These calculated values have been blurred a little, so none is exact.

Approximate HSE06 + SOC hole barrier from the first layer into the second for AlGaN (Al content 68.75%)/AlGaN (Al content 25%) on AlN(0001) (remark: this method failed a lab check: barrier for holes): -0.42 eV.
Approximate r²SCAN lowest energy found relative to the nearest pair (charge +1, 4.61 Å apart) for the (Sn<sub>Ga</sub> + Al<sub>Ga</sub>) complex in Ga1 In1 O4 Zn1 (P2/m, ordered alloy phase): 0.3 eV.
If approximate r2SCAN with HSE06 band edges is used for Ru on N-terminated diamond(001) (remark: this method failed its lab check), the resulting hole barrier is 2.12 eV.
Applied to diffusion of the Ti<sub>Nb</sub>-V<sub>Nb</sub> complex in Nb, approximate r²SCAN gives the solute-vacancy binding energy (positive if they attract) as 0.1 eV.
Approximate HSE06 | the (V<sub>Hf</sub> + Ti<sub>Hf</sub>) complex in monoclinic HfO<sub>2</sub> (remark: Ti_Hf–v_Hf(-4) may not be converged; Ti_Hf–v_Hf can rearrange into a lower defect) | metastable transition level below conduction band (-3/-4) | about 4.4 eV
For the arsenic dopant replacing silicon at site 1 of atomic plane 2 (coordinated by 4 Si) at the interface between silicon and amorphous Ti<sub>0.50</sub>Si<sub>0.50</sub>, sample 15, the shift of the electron barrier expected from approximate r2SCAN (VASP, relaxed) is -0.1 eV.
Modelling N on O's site next to interstitial Li in monoclinic HfO2 (P21/c) with approximate HSE06, one finds that the binding energy (positive if they attract) (N_O(-1) + Li_i(+1) → N_O–Li_i(0)) is about -0.1 eV.
Note on the (V<sub>La</sub> + Hf<sub>La</sub>) complex in A-type La<sub>2</sub>O<sub>3</sub>: binding energy (positive if they attract) (Hf_La(+1) + v_La(-3) → Hf_La–v_La(-2)) with approximate HSE06 is 0.7 eV.
The lowest energy found relative to the nearest pair (charge -2, 4.24 Å apart) for the (N<sub>O</sub> + Al<sub>Hf</sub>) complex in Hf1 O4 Zr1 (Pc, ordered alloy phase), according to approximate r²SCAN, is about -0.27 eV.
Within the approximate HSE06 approximation, the transition level below conduction band (0/-2) for Ca on Y's site next to Si on Y's site in cubic Y2O3 (Ia-3) takes the value about 0.4 eV.
When the (Si<sub>Hf</sub> + Si<sub>Hf</sub>) complex in monoclinic HfO<sub>2</sub> is treated with approximate r²SCAN, the binding energy (positive if they attract) (Si_Hf(0) + Si_Hf(+1) → Si_Hf–Si_Hf(+1)) is about 0.89 eV.
The short answer is that the approximate HSE06 migration barrier (in all three dimensions) for diffusion of the S<sub>As</sub>-V<sub>As</sub> complex in Al1 As1 (2- charge state) is about 3.0 eV.
Note on the (Cu<sub>i</sub> + In<sub>Si</sub>) complex in Si: binding energy (positive if they attract) (Fermi level at mid-gap) with approximate HSE06 is about 0.48 eV.
For the conduction offset (film less substrate) of cubic PtP<sub>2</sub>(100) on tetragonal SnF<sub>4</sub>(001), approximate r2SCAN+rVV10 with HSE06 band edges yields 1.09 eV.
